Estimated by a model fitted to DFT

| Formula | Symmetry | Case | Functional | Remark | Result |
|---|---|---|---|---|---|
| cubic Y2O3 | Ia-3 | Ta on Y's site next to interstitial Be | ML-estimated HSE | shallow levels aren't counted | ε(2-/-) − Ev 5.45 eV |
| 2H-aluminum nitride | - | Zn_Al-N_i | ML-HSE | shallow levels aren't counted | ε(2-/-) − Ev 3.51 eV |
| C | Fd-3m | P on C's site next to interstitial Fe | surrogate HSE | - | E_bind for n-type limit, EF = Ec (positive if bound) 2.44 eV |
| IGZO | P2/m | Re_In-Ta_In, an ordered alloy | surrogate HSE | - | E_bind for (Re_In-Ta_In)³⁺ from Re_In⁺ + Ta_In²⁺ (positive if bound) -0.36 eV |
| α-alumina | - | C_O-Sn_Al | surrogate HSE | - | E_bind for (C_O-Sn_Al)⁰ from C_O⁻ + Sn_Al⁺ (positive if bound) 1.76 eV |
| bixbyite indium oxide | - | C_O-In_i | ML-predicted HSE | - | E_bind for (C_O-In_i)⁰ from C_O²⁺ + In_i⁺ + 3 e⁻ (positive if bound) 1.97 eV |
| wurtzite gallium nitride | - | Lu_Ga-P_N | ML-HSE | - | E_bind for (Lu_Ga-P_N)⁴⁺ from Lu_Ga⁰ + P_N⁺ + 3 h⁺ (positive if bound) 0.14 eV |
| polar orthorhombic hafnium oxide | Pca21 | Al_Hf-Li_Hf | estimated HSE | - | E_bind for (Al_Hf-Li_Hf)²⁻ from Al_Hf⁻ + Li_Hf⁻ (positive if bound) 0.86 eV |
| fluorite-type calcium fluoride | - | vacancy-mediated germanium diffusion on the calcium sublattice, 2- charge state | ML-estimated r²SCAN | - | migration barrier 1.75 eV |
| rhombohedral perovskite lanthanum aluminate | - | As_O-Mo_Al | ML-HSE | shallow levels aren't counted | ε(-/0) − Ev 4.21 eV |
| 4H-silicon carbide | P63mc | La_Si-F_i | estimated HSE | shallow levels aren't counted | ε(+/2+) − Ev 0.22 eV |
| silicon-I | - | Cr_i-Na_i | ML-HSE | - | E_bind for neutral pair from neutral constituents (positive if bound) 0.3 eV |
| cubic boron nitride | - | Al_B-Li_i | surrogate HSE | shallow levels aren't counted | ε(-/+) − Ev 5.2 eV |
| 2H-tungsten diselenide | - | P_Se-Fe_i | ML-HSE | shallow levels aren't counted | ε(0/+) − Ev 0.99 eV |
| zirconium silicate | I41/amd | N_O-Re_Si | surrogate HSE | shallow levels aren't counted | ε(4+/7+) − Ev 0.44 eV |
| zircon-type hafnium silicate | - | vacancy-mediated phosphorus diffusion on the oxygen sublattice, 1- charge state | surrogate HSE | - | migration barrier 4.19 eV |
| ordered Hf0.5Zr0.5O2 | Pc | F_O-Zn_Zr, an ordered alloy | ML-estimated HSE | - | E_bind for (F_O-Zn_Zr)⁰ from F_O⁺ + Zn_Zr⁻ (positive if bound) 0.59 eV |
| hexagonal La2O3 | P-3m1 | Re on La's site next to W on La's site | ML-predicted HSE | - | E_bind for neutral pair from neutral constituents (positive if bound) 1.22 eV |
| diamond-cubic Ge | Fd-3m | Au on Ge's site next to S on Ge's site | estimated HSE | shallow levels aren't counted | ε(-/0) − Ev 0.54 eV |
| alpha-quartz silica | - | Na_Si-O_i | surrogate HSE | shallow levels aren't counted | ε(0/+) − Ev 1.46 eV |
| monoclinic zirconia | - | Mg_Zr-v_Zr | surrogate HSE | shallow levels aren't counted | ε(2-/0) − Ev 1.63 eV |
| 2H-molybdenum disulfide | P63/mmc | O_i-O_i | surrogate HSE | - | E_bind for (O_i-O_i)⁰ from O_i⁰ + O_i⁰ (positive if bound) 0.34 eV |
| tetragonal rutile tin dioxide | - | C_O-Mg_Sn | ML-estimated HSE | - | E_bind for EF = Ev + Eg/2 (positive if bound) 4.85 eV |
| zinc-blende GaP | F-43m | vacancy of P next to interstitial Li | surrogate HSE | shallow levels aren't counted | ε(0/2+) − Ev 0.78 eV |